Estimates, from a fitted model

# ML-estimated formation enthalpy [eV per atom]; ML-estimated Young's modulus E [gigapascals]
CsCuS2 (cesium copper sulfide): -0.74, 23
beryllium arsenide (Be3As2) (Ia-3): -0.28, 140
Ag3LuF6 (silver lutetium fluoride): -2.36, 37
YMn2Sn: -0.42, 100
Zn0.71Ni0.29O (zinc nickel oxide): -1.62, 180
NaAl2ClO7: -1.89, 80
Li3Y2W3N9 (lithium yttrium tungsten nitride): -0.99, 150
H2SiO3: -2.07, 45
barium orthogermanate (Ba2GeO4): -2.83, 90
Al6Ge2Te2S9: -1.00, 47
HReS4: -0.29, 26
CoMg(SiO3)2: -2.82, 190
ScNaZr2S6 (Pm-3m): -1.84, 62
Ca(AlH4)2: -0.22, 54
CoSeS3: -0.33, 90
CoClO: -1.01, 60